1. (001)-oriented tetragonal Ba2BiGa3In4 surface (#115): ML-r2SCAN work function φ 3.38 eV
2. Ag4Ir6O19 (Imm2): ML-r2SCAN estimated E_gap 0.00 eV